CuCoPdO4 (space group Imma) by ML-r2SCAN+U => hydrostatic pressure coefficient of the energy gap 6 meV/GPa
silver bismuth tin sulfide AgBiSn2S6 (space group C2/c) by ML-r2SCAN meta-GGA => hydrostatic pressure coefficient of the energy gap -24 meV/GPa